Estimates, from a fitted model

For each compound: ML-estimated electronic dielectric constant; ML-estimated Debye temperature [K]; ML-estimated E_g [eV]; ML-estimated bulk modulus K [GPa]
In3Ag2I11 is 4.64 102 2.65 12
Pb0.25Sn0.75Te is 44.6 192 0.06 40
YZn3N3 is 6.8 497 1.80 140
CoScO3 is 6.1 616 1.72 220
CrBr2Cl9 is 4.38 143 1.69 9
MnSe0.8O0.2 is 6.0 221 2.68 52
FeMg7O12 is 3.55 710 2.65 150
RbCoH3 is 3.91 252 2.20 25
Al0.64In0.13B0.069Sc0.161N is 4.74 703 4.15 180
Mn4Mo6CO18 is 5.1 425 1.79 140
sulfur tetrabromide (SBr4) is 4.99 116 2.40 9
KEr2CoTe2S3 is 6.8 203 0.96 42
Te3Ga4 is 13.7 215 1.06 36
antimony monophosphide (SbP) is 23.7 253 0.82 42
Nd4Ga0.94Al0.06SbS9 is 6.9 273 2.23 60
NiBi0.1Sb1.9Te4 is 32.7 170 0.20 38
InB2N3 is 4.97 708 3.40 200
IrRu3Se8 is 16.0 362 0.75 150
Sr3Ga6Fe2HgS16 is 5.3 264 2.07 47
ErAsF8 is 1.91 250 6.95 26
Zn0.9Mn0.1Se is 6.1 256 2.76 64
RuIS is 10.2 213 0.88 45
MgP2Sn is 7.9 346 1.92 63
RbGa(WO4)2 is 3.03 262 4.65 35